These calculated values have been blurred a little, so none is exact

At the approximate HSE06 hybrid DFT level, La on Hf's site next to interstitial Cu in monoclinic HfO2 (P21/c) shows an E$_{b}$ (isolated defects minus complex) for $\mathrm{La_{Hf}}$′ + $\mathrm{Cu_{i}}^{••}$ → ($\mathrm{La_{Hf}}$-$\mathrm{Cu_{i}}$)$^{•}$ of 0.87 eV.